Surrogate-model predictions

crystal; space group; system; method; result
alpha-quartz SiO2; -; N_O substitutional defect adjacent to the Fe interstitial; ML-estimated HSE06; binding energy (positive if they attract) (N_O(0) + Fe_i(+2) → N_O–Fe_i(+2)) 1.21 eV
rhombohedral perovskite LaAlO3; -; one S atom in place of a host O atom adjacent to the F_O substitutional defect; ML-predicted HSE06; binding energy of the complex formed via F_O(+1) + S_O(+2) → F_O–S_O(+3) -0.04 eV
anatase TiO2; -; Zr_Ti substitution beside Ta substituting for Ti; surrogate HSE06; binding energy (positive if they attract) (Fermi level at mid-gap) -0.05 eV
silicon; -; interstitial Cr next to interstitial F; surrogate HSE06; defect-pair binding energy for Cr_i(+1) + F_i(+1) → Cr_i–F_i(+2) -0.07 eV
4H-SiC; -; Ti atom occupying a C site beside a Ge atom occupying a Si site; estimated HSE06; binding energy (Fermi level at mid-gap) 0.09 eV
alpha-Al2O3; R-3c; Ba on Al's site next to C on Al's site; estimated HSE06; pair binding energy at total charge +3 0.98 eV
bulk 2H-WSe2; -; Na_i defect paired with the Mn interstitial at nearest-neighbour distance; ML-HSE06; charge-neutral pair binding energy 0.15 eV
HfSiO4; I41/amd; Ta_Hf substitutional defect adjacent to the Ti_Hf substitutional defect; ML-estimated HSE06; stabilization energy of the pair in Ta_Hf(-1) + Ti_Hf(-2) → Ta_Hf–Ti_Hf(-3) -0.24 eV